Estimates, from a fitted model

Columns: ML-estimated dielectric constant; ML-estimated thermal conductivity [W/(cm K)]; ML-estimated volume per atom [Å³/atom]; ML-estimated incompressibility [GPa]
NbEuKBr<sub>3</sub>O<sub>3</sub> | 10.1 0.0170 22.7 30
ZnMnGd<sub>2</sub>O<sub>6</sub> | 20.5 0.0227 11.34 180
Rb<sub>2</sub>Mn<sub>3</sub>O<sub>4</sub> | 12.0 0.0243 15.76 66
CsNO<sub>2</sub> | 5.1 0.0120 21.4 16
VCa<sub>3</sub>P<sub>3</sub>O | 16.9 0.0237 20.7 58
LiAlS2 | 6.7 0.104 19.69 50
KGd<sub>0.3</sub>Nd<sub>0.7</sub>BaO<sub>3</sub> | 18.1 0.0143 18.79 73
AgBaIO | 10.5 0.0099 27.3 34
Cu<sub>0.57</sub>Cr<sub>2.43</sub>O<sub>4</sub> | 10.7 0.061 10.21 180
AgBiO<sub>8</sub>TeW | 31.6 0.0118 13.59 90
KRhO2 | 9.6 0.076 12.77 130
ZnW0.41Mo0.59O4 | 11.0 0.0205 12.92 100
NaSrP<sub>3</sub>H<sub>3</sub>N<sub>3</sub>O<sub>6</sub> | 7.5 0.0137 11.31 46
CaSiGeO<sub>5</sub> | 12.7 0.0452 10.94 140
MnAl4O7 | 7.6 0.061 11.34 160
Y<sub>5</sub>La<sub>3</sub>O<sub>12</sub> | 17.7 0.0378 15.74 140